{"compound": "La4Zn3Ga", "space_group": "P4/mmm, #123", "method": "ML-r²SCAN", "universal anisotropy index": 0.74}
{"compound": "ScHf5Zr2", "space_group": "Fmm2, #42", "method": "ML-r²SCAN", "universal anisotropy index": 0.043}
{"compound": "NiHg2O5", "space_group": "P-1, #2", "method": "ML-r²SCAN+U", "universal anisotropy index": 8.4}
{"compound": "ZrRh2Zn3", "space_group": "P6/mmm, #191", "method": "ML-r²SCAN", "universal anisotropy index": 0.29}
{"compound": "V2W4Mo", "space_group": "P1, #1", "method": "ML-r²SCAN", "universal anisotropy index": 0.169}
{"compound": "La4AlCr3", "space_group": "Pmm2, #25", "method": "ML-r²SCAN", "universal anisotropy index": 0.68}
{"compound": "zirconium diantimonide", "space_group": "Fd-3m, #227", "method": "ML-r²SCAN", "universal anisotropy index": 0.237}
{"compound": "La3Pd7Zn2", "space_group": "R-3m, #166", "method": "ML-r²SCAN", "universal anisotropy index": 0.40}
{"compound": "La2Ga3Co8IrPt7", "space_group": "P4mm", "method": "ML-r²SCAN", "universal anisotropy index": 0.51}
{"compound": "CaAg4Ge3", "space_group": "P4/mmm, #123", "method": "ML-r²SCAN", "universal anisotropy index": 0.64}
{"compound": "ZrVCu3IrPd7", "space_group": "I4/mmm, #139", "method": "ML-r²SCAN", "universal anisotropy index": 0.91}
{"compound": "NaNi2CoO4", "space_group": "P2/m", "method": "ML-r²SCAN+U", "universal anisotropy index": 0.31}